Estimated by a model fitted to DFT

4H-SiC, gallium atom occupying a silicon site next to ruthenium substituting for carbon / ML-HSE06 (remark: shallow levels aren't counted) / transition level below conduction band (+3/+2) 2.1 eV
hafnon, HfSiO4, Cl_O-V_O pair [-1] / surrogate r2SCAN / long-range migration barrier 4.45 eV
ceria (CeO2), first-neighbour pair formed by Co at an interstitial site and one Li atom in an interstitial position / surrogate HSE06 (remark: shallow levels aren't counted) / +5/+4 charge-state transition energy above the VBM 0.48 eV
zinc-blende AlAs, Te_As-F_i complex / ML-estimated HSE06 / binding energy with pair and constituents neutral 2.4 eV
wurtzite GaN, single Nb atom replacing Ga paired with Nb occupying one Ga site at nearest-neighbour distance / surrogate HSE06 / binding energy with the Fermi level at the valence band's top -1.64 eV
2H-MoS2 [P63/mmc], interstitial C next to interstitial Cl / ML-estimated HSE06 (remark: shallow levels aren't counted) / depth of the +1/0 level below the CBM 0.63 eV
crystalline InGaZnO4, with Ga and Zn ordered in rows, complex of P in place of one O atom and Y substituting for Zn / surrogate HSE06 / complex binding energy for total charge +2 -0.17 eV
rutile TiO2 [P42/mnm], single Si atom replacing O and Nb at a site normally held by Ti on neighbouring sites / estimated HSE06 / binding energy (attraction positive) for Nb_Ti(+1) + Si_O(+6) → Nb_Ti–Si_O(+7) -0.02 eV
α-quartz SiO2, nearest-neighbor pair of Zn substituting for Si and P on the Si site / ML-predicted HSE06 / binding energy of the complex formed via P_Si(+1) + Zn_Si(-2) → P_Si–Zn_Si(-1) 2.47 eV
wurtzite ZnO, substitutional Cu on the Zn site immediately neighbouring a single Ta atom replacing Zn / ML-predicted HSE06 / binding energy (positive if they attract) (Cu_Zn(0) + Ta_Zn(+1) + e⁻ → Cu_Zn–Ta_Zn(0)) 0.63 eV
zinc-blende GaAs [F-43m], Sr substituting for Ga and Ba occupying one Ga site side by side / ML-HSE06 (remark: shallow levels aren't counted) / energy of the 0/-1 transition above the valence band top 0.54 eV
C [Fd-3m], Zr in interstitial configuration in charge state +2, diamond-cubic / ML-estimated r2SCAN / long-range migration barrier 2.81 eV
zinc-blende GaP [F-43m], Zn on Ga's site next to interstitial vanadium (V, which isn't a vacancy) / estimated DFT-HSE06 / binding energy (positive if they attract) (Zn_Ga(-1) + vanadium_i(+1) → Zn_Ga–vanadium_i(0)) 0.65 eV
α-Al2O3, one Li atom in place of a host Al atom and substitutional Li on the Al site on neighbouring sites / ML-predicted HSE06 / fixed-charge binding energy (q = -4) -1.89 eV
Ir, Re on Ir moving with a neighbouring V_Ir, fcc / surrogate r2SCAN / diffusion barrier 2.64 eV
CaF2 [Fm-3m], nearest-neighbour configuration of an interstitial H atom and Sc occupying one Ca site / ML-predicted HSE06 / complex binding energy for total charge 0 1.45 eV